Properties predicted by machine learning for materials that may not exist (not calculations)

## WP2 deposited on diamond(001)
ML-r2SCAN with HSE06 band edges results
remark: this method failed a lab check
electron barrier: 4.20 eV

## C2/m AlNbO4(20-1) on P42/nmc ZrO2(100)
ML-r2SCAN+rVV10 results
remark: this method failed a lab check
work of separation: 1.50 J/m²

## Cd4AsPI2 [Pc]
ML-r2SCAN and r2SCAN+rVV10 results
static permittivity: 12.1

## WMgSrBaO6 [#216]
ML-r2SCAN meta-GGA results
mean electron mass: 1.21 electron masses

## a-SiO2/a-HfO2 interface with Ga–Mo oxide interlayer (cation ratio 75:25)
ML-r2SCAN meta-GGA results
remark: a learned potential made the glass; this method failed a lab check; the HfO2 is largely crystalline
threshold shift: 0.092 V

## Ag2SbTeS4 [#15]
ML-HSE06 hybrid DFT results
predicted band gap: 0.00 eV

## CdLiNaI4 [#62]
ML-HSE06 hybrid DFT results
predicted band gap: 3.81 eV

## a-Ga0.8Nb0.2O1.7/Ge interface
ML-r2SCAN with hybrid band edges results
remark: a learned potential made the glass; this method failed a lab check
electron barrier: 1.08 eV

## amorphous Si0.9Sm0.1O1.95 on 4H-SiC
ML-r2SCAN with hybrid band edges results
remark: a learned potential made the glass; this method failed a lab check; 4f levels left out
electron barrier: 2.71 eV

## amorphous Hf81Cr10Zn9 oxide
ML-r2SCAN with HSE06's shift results
remark: a learned potential made the glass; this method failed a lab check
predicted Tauc gap: 4.18 eV

## amorphous Sr70As23Ti7 oxide
ML-r2SCAN meta-GGA results
remark: a learned potential made the glass
formation energy: -2.84 eV/atom

## tetragonal Ni2B(110) deposited on tetragonal NbAs(001)
ML-r2SCAN+rVV10 results
remark: this method failed a lab check
work of separation: 4.76 J/m²